According to ML-r2SCAN, TaRuY in Pnma has a first (lowest) plasmon energy of 14.7 eV.
According to ML-r2SCAN, Hf3TaSi4 in Pm has a first (lowest) plasmon energy of 19.4 eV.
At the ML-r2SCAN level, Ca2Pd6Ga3 in P-62m shows a first (lowest) plasmon energy of 10.3 eV.
According to ML-r2SCAN, Rh4ZrSb3 in Pm has a first (lowest) plasmon energy of 18.3 eV.
At the ML-r2SCAN level, LiErHg2 in Fm-3m shows a first (lowest) plasmon energy of 10.5 eV.
According to ML-r2SCAN, LaHf3Cu2 in P4/mmm has a first (lowest) plasmon energy of 13.9 eV.
At the ML-r²SCAN+rVV10 level, BaSrCu in P3m1 shows a first (lowest) plasmon energy of 5.9 eV.
At the ML-r2SCAN level, SrCoGa4 in Pmma shows a first (lowest) plasmon energy of 13.7 eV.
According to ML-r2SCAN, Sc3YCu8 in P3m1 has a first (lowest) plasmon energy of 12.5 eV.
At the ML-r2SCAN level, La2NiAg in P4/mmm shows a first (lowest) plasmon energy of 10.8 eV.
According to ML-r2SCAN, ScAlZnGa3Cu12 in Cm has a first (lowest) plasmon energy of 13.8 eV.
According to ML-r2SCAN, CaPdGa in Cmcm has a first (lowest) plasmon energy of 12.2 eV.